Machine-learning estimates, not calculations

Q: What does ML-estimated r²SCAN+rVV10 give for HfTe2(0001)/NiTe2(0001)?
A: The work of separation is 0.41 J/m2.

Task: estimate the ML-estimated r²SCAN+rVV10 result for the Co(0001)/Sr-terminated SrSnO3(010) interface (remark: this method failed a lab check: a work of adhesion's change between two substrates).
Answer: work of separation 1.1 J/m2

Q: What does ML-estimated r²SCAN+rVV10 give for Fm-3m Au(100) on I4/mmm TiGa3(001)?
A: The work of separation is 2.95 J/m2.

Task: estimate the ML-estimated r²SCAN+rVV10 result for R-3m Ge4As2Te7(0001) on I41/amd GdVO4(100).
Answer: work of separation 0.31 J/m2

Task: estimate the ML-estimated r²SCAN+rVV10 result for CaCd2P2(0001)/SbI3(0001).
Answer: work of separation 0.44 J/m2

Task: estimate the ML-estimated r²SCAN+rVV10 result for HfB2(10-11)/InGaO3(11-20) (remark: this method failed a lab check: work of separation).
Answer: work of separation 2.23 J/m2

Task: estimate the ML-estimated r²SCAN+rVV10 result for F-43m ScPtSb(100) on F-43m SiC(100).
Answer: work of separation 3.65 J/m2

Q: What does ML-estimated r²SCAN+rVV10 give for Cmcm ZrSi2(010) on 4H SiC(11-20) (remark: this method failed a lab check: work of separation)?
A: The work of separation is 3.65 J/m2.

Task: estimate the ML-estimated r²SCAN+rVV10 result for AuSn(10-10)/SrGeTeO6(11-20) (remark: this method failed a lab check: work of separation).
Answer: work of separation 1.55 J/m2

Q: What does ML-estimated r²SCAN+rVV10 give for IrSi(011)/Ta4N5(100)?
A: The work of separation is 2.27 J/m2.

Q: What does ML-estimated r²SCAN+rVV10 give for Nb5N6(10-12)/Cu(110)?
A: The work of separation is 2.5 J/m2.

Q: What does ML-estimated r²SCAN+rVV10 give for Fd-3m YIr2(110) on Fm-3m CdF2(110) (remark: this method failed a lab check: work of separation)?
A: The work of separation is 2.55 J/m2.

Task: estimate the ML-estimated r²SCAN+rVV10 result for LaSn3(100)/tetragonal ZrO2(100) (remark: this method failed a lab check: work of separation).
Answer: work of separation 1.08 J/m2

Task: estimate the ML-estimated r²SCAN+rVV10 result for BeTe(110)/AlInAs2(112) [zincblende (110)].
Answer: work of separation 1.36 J/m2

Q: What does ML-estimated r²SCAN+rVV10 give for Pm-3m Ti3AlC(111) on P63/mmc Zr(0001)?
A: The work of separation is 4.6 J/m2.

Q: What does ML-estimated r²SCAN+rVV10 give for Li(110)/Mn2Au(110)?
A: The work of separation is 1.89 J/m2.